Estimates, from a fitted model

# ML-estimated energy gap [electron volts]
NaCeYClO3 = 3.15
SrZnGeSe4 = 2.45
CdSe0.98S0.02 = 1.73
PrFO = 5.58
CrAg0.99Li0.01Se2 = 0.51
cubic Cs0.05Rb0.95H (Fm-3m, No. 225) = 4.72
Al0.56Ga0.44As = 2.10
Ga1.65Cu0.15S2.85 = 2.62